At the ML-r2SCAN+rVV10 level, the (10-1) surface of Tb(SH)S (space group P21/m) (remark: 4f levels left out) shows an IP of 5.89 eV.
According to ML-r2SCAN+rVV10, a (116) slab of tetragonal Be2MgTeS2 (space group No. 119) has an IP of 5.98 eV.
According to ML-r2SCAN+rVV10, the (100) surface of SrBr2 (space group Pnma) has an IP of 7.19 eV.
According to ML-r²SCAN, a (010) slab of orthorhombic Be2CuP2Te5 (space group No. 20) has an IP of 5.02 eV.